Ta contact to 3C-SiC(110) by ML-r2SCAN with HSE06 band edges (remark: this method failed a lab check) => Schottky barrier Φn 0.33 eV
Ag2CdGeS3Se(001) surface in Cm by ML-r2SCAN => surface energy per unit area 0.32 J m⁻²